# Machine-learning estimates for known or invented materials

[ML-r2SCAN] Fe3B4 (space group Cccm, No. 66), neutral vacant boron site, B-rich limit: formation energy = 0.4 eV
[ML-r2SCAN+rVV10] PaPdLiS3 (space group Cmcm, No. 63), neutral vacant sulfur site, S-rich limit: formation energy = 2.8 eV
[ML-r2SCAN] IrCaSb (space group R-3, No. 148), neutral vacant iridium site, Ir-rich limit: formation energy = 0.7 eV
[ML-r2SCAN+rVV10] Zn3Fe2Ni (space group P6/mmm, No. 191), neutral vacant nickel site, Ni-rich limit: formation energy = 1.2 eV
[ML-r2SCAN] Bi3Er5S (space group P63/mcm, No. 193), neutral vacant sulfur site, S-rich limit: formation energy = 4.0 eV
[ML-r2SCAN] Sc2Ga4NiP4Pt (space group Cmcm, No. 63), neutral vacant scandium site, Sc-rich limit: formation energy = 3.8 eV
[ML-r2SCAN] SrGa4S7 (space group C2/c), neutral Sr vacancy, Sr-rich: formation energy = 7.7 eV
[ML-r2SCAN+rVV10] Cs2Pt3Se4 (space group Fmmm), neutral Se vacancy, Se-rich: formation energy = 2.6 eV